Estimated by a model fitted to DFT

## cubic TiC(100) on orthorhombic V$_3$B$_4$(112)
surrogate r²SCAN+rVV10 results
work of separation: 2.96 J m⁻²

## hexagonal NbB$_2$(10-11) on trigonal SrMg$_2$N$_2$(10-11)
surrogate r²SCAN+rVV10 results
remark: this method failed a lab check: work of separation
work of separation: 1.22 J m⁻²

## C2/m TiO(20-1) on P63/mmc MoSe2(0001)
surrogate r²SCAN+rVV10 results
remark: this method failed a lab check: work of separation
work of separation: 0.98 J m⁻²

## face-centered cubic Pb(110) on cubic FeNi$_3$(111)
surrogate r²SCAN+rVV10 results
work of separation: 2.14 J m⁻²

## tetragonal CoGa$_3$(111) on hexagonal Y$_5$Ge$_3$(0001)
surrogate r²SCAN+rVV10 results
work of separation: 2.66 J m⁻²

## cubic FeNi$_3$(110) on orthorhombic Zr$_3$AlN(021)
surrogate r²SCAN+rVV10 results
work of separation: 4.38 J m⁻²

## fcc Cu(110) on SiO$_2$(100) (P4$_1$2$_1$2)
surrogate r²SCAN+rVV10 results
remark: this method failed a lab check: work of separation
work of separation: 2.14 J m⁻²

## antiperovskite Ti$_3$AlC(111) on rock-salt ThGe(100)
surrogate r²SCAN+rVV10 results
work of separation: 2.76 J m⁻²